About these data: all values are estimated by a machine-learned model of the named method and are neither calculated nor measured. Some random noise has been added.

Method: estimated HSE; property: neutral-interstitial binding energy; structure: the complex formed when an extra Hf atom between lattice sites joins a cluster of three C substituted next to a vacancy in α-Ge; value: about 6.2 eV.
The estimated HSE data give the complex binding energy for neutral pair from neutral constituents (energy cost of separating the pair) for C_Ge-Fe_i in α-germanium as 1.4 eV.
With estimated HSE, the incremental interstitial binding energy for a complex of one vacancy and three Se on adjoining lattice sites in α-germanium with an interstitial B atom attached (remark: all defects neutral) is 1.58 eV.
The estimated HSE value of the interstitial-to-cluster binding energy for the Pd interstitial held at the Ga4V complex in Ge (remark: all defects neutral) is about 3.2 eV.
Within estimated HSE, the E_bind (energy released on pairing) for neutral defects for Sc on Ge's site next to interstitial B in zinc-blende SiGe (F-43m, an ordered alloy) comes to 4.0 eV.
